Neural-network predictions for materials that may not exist (not simulated directly).

At the ML-DFT-r2SCAN level, the ScRu/6H-SiC(0001̄) interface shows an interface energy of 1.1 J/m².
According to ML-DFT-r2SCAN, the ZrNi₃/Cd₂SeTe(001) interface has an interface energy of 0.7 J/m².
According to ML-DFT-r2SCAN, the Gd₃Si₅/β-Ga₂O₃(100) interface has an interface energy of -2.9 J/m².
According to ML-DFT-r2SCAN, the Ta₅As₄/CdS(0001) interface has an interface energy of 0.4 J/m².